Neural-network predictions (not calculations):

amorphous Bi17Te21Se62 / ML-HSE06 hybrid DFT (remark: a learned potential made the glass) / predicted gap without tail states: 1.5 eV
glassy Al₀.₄₂Mg₀.₃₅La₀.₁₃Si₀.₁Ox / ML-HSE06 hybrid DFT (remark: a learned potential made the glass) / predicted gap with tail states: 5.1 eV
glassy Si-Ta-Y-O-N (cation ratio Si:Ta:Y = 62:24:14, N/(N+O) = 0.11) / ML-HSE06 hybrid DFT (remark: a learned potential made the glass) / predicted gap with tail states: 4.3 eV
amorphous Y60Si33Ta7 oxynitride with 14% N / ML-r2SCAN meta-GGA (remark: a learned potential made the glass) / predicted gap with tail states: 3.6 eV